Calculated results with some random noise added

approximate HSE06 gives a C atom occupying an O site paired with Mo substituting for In in bixbyite In2O3 (remark: the host may rearrange around C_O–Mo_In(+8); C_O–Mo_In(+8) may not be converged; C_O(+5) may not be converged; a level of C_O–Mo_In may be missing) a reaction energy gain for C_O(+5) + Mo_In(+3) → C_O–Mo_In(+8) of -4.4 eV.
approximate HSE06 gives Ca on Hf's site next to Si on Hf's site in monoclinic HfO2 (remark: the host may rearrange around Ca_Hf–Si_Hf(+1); a lower state of Ca_Hf–Si_Hf(+1) may be missing; the host may rearrange around Ca_Hf–Si_Hf(0)) a charge transition level (+1/0) below the conduction band minimum of 5.19 eV.